According to ML-r²SCAN, melt-quenched amorphous Ge-S-Si-Te (24 at.% S, 21 at.% Si and 18 at.% Te, balance Ge) (remark: a learned potential made the glass) has a low-frequency dielectric constant of 15.2.